Machine-learning estimates, not calculations

When the Cr_i–H_i pair in gallium mononitride (GaN) is calculated with ML-hybrid DFT (HSE06) (remark: shallow levels aren't counted), the (+3/+2) CTL above the VBM is 1.06 eV.
We ran ML-hybrid DFT (HSE06) on O on Ge's site next to interstitial C in zinc-blende SiGe (F-43m) (an ordered alloy) (remark: shallow levels aren't counted) and found that its (+1/0) CTL above the VBM is 0.07 eV.